These calculated values have been blurred a little, so none is exact

| Crystal | Symmetry | Case | Theory | Remark | Result |
|---|---|---|---|---|---|
| wurtzite gallium(III) nitride | - | Zn atom occupying a Ga lattice site next to a vacant Ga site | approximate HSE06 hybrid DFT | Zn_Ga–v_Ga(+1) can rearrange into a lower defect; the host may rearrange around Zn_Ga–v_Ga(+1); Zn_Ga–v_Ga can rearrange into a lower defect | association energy for Zn$_{\mathrm{Ga}}$[0] + Va$_{\mathrm{Ga}}$[+] → (Zn$_{\mathrm{Ga}}$–Va$_{\mathrm{Ga}}$)[+] (positive means attraction) 1.88 eV |
| zinc-blende gallium antimonide | F$\bar{4}$3m | Zn atom occupying a Ga lattice site next to a vacant Ga site | approximate HSE06 hybrid DFT | - | (3-/4-) CTL above the VBM 0.32 eV |